Estimates, from a fitted model

For each compound: ML-estimated bandgap [eV]; ML-estimated Young modulus [GPa]; ML-estimated room-temperature thermal conductivity [W m⁻¹ K⁻¹]
LiCd<sub>0.3</sub>Mg<sub>0.7</sub>P 1.9 101 4.84
TbBi<sub>3</sub>Te<sub>6</sub> 0.23 49.4 0.97
BaGa<sub>2</sub>Sn<sub>0.25</sub>Ge<sub>0.75</sub>Se<sub>6</sub> 2.3 48.7 0.61
Rb<sub>4</sub>PbSe<sub>3</sub> 2.0 17.7 0.74
Hg3PSe4I 2.2 31.1 0.384
Cd<sub>0.35</sub>Ca<sub>0.65</sub>O (space group Fm-3m) 3.9 167 5.8
Mg<sub>0.15</sub>Ca<sub>2.85</sub>Ga<sub>2</sub>Ir<sub>3</sub>O<sub>12</sub> 0.60 161 3.95
SbAuO (space group P2<sub>1</sub>/c) 1.3 56 2.01
Na<sub>1.8</sub>Ga<sub>2</sub>Cu<sub>0.2</sub>GeSe<sub>6</sub> 2.4 32.9 0.89
Sc2AlTl2As5 0.56 75 1.94
SmFeS<sub>3</sub> 0.74 96 1.54
Rb<sub>1.9</sub>Tl<sub>0.1</sub>La<sub>2</sub>Ti<sub>3</sub>O<sub>10</sub> 3.4 149 1.59
CaGd<sub>2</sub>Ti<sub>3</sub>O<sub>10</sub> 3.5 236 1.52
Zn<sub>0.67</sub>Sn<sub>0.33</sub>S 2.0 63 1.22
Ge<sub>0.345</sub>Sn<sub>0.593</sub>Mn<sub>0.0608</sub>Zn<sub>0.0012</sub>Te 0.50 40.5 0.77
ordered RbSe<sub>0.5</sub>S<sub>1.5</sub> 2.2 18.3 0.66
La<sub>4</sub>InSbSe<sub>9</sub> 1.5 64 0.57
La0.95Y0.05MnPO 1.0 87 4.06
LaNb2ZnClO7 3.5 110 1.34
Sn<sub>0.82</sub>Al<sub>0.18</sub>O<sub>2</sub> 4.1 266 22.8
Rb<sub>5.8</sub>Cs<sub>0.2</sub>AlSb<sub>3</sub> (space group P2<sub>1</sub>/m) 0.9 17.5 0.51
CaHgHfS<sub>4</sub> 2.3 61 1.00
RbGa3Ag14In6S21 1.8 42.4 0.445
Er0.8Pr1.2Se3 1.6 80 1.09
Rb<sub>1.56</sub>Ti<sub>6.8</sub>Ni<sub>1.2</sub>O<sub>16</sub> 2.4 160 1.94
CdTiS<sub>3</sub> 1.1 69 1.16
Sc<sub>0.99</sub>Yb<sub>0.01</sub>BO<sub>3</sub> 6.0 220 21.8
SrTi0.3Zr0.7O3 (space group Pm-3m) 3.7 246 4.85
Sm<sub>2</sub>Ir<sub>1.8</sub>Bi<sub>0.2</sub>O<sub>7</sub> 0.27 181 2.72
BaSCl 3.0 39.8 1.23
CsTb<sub>2</sub>Ag<sub>3</sub>S<sub>5</sub> (space group Cmcm) 2.3 61 0.62
CuPH<sub>3</sub>O<sub>5</sub> 3.6 66 2.91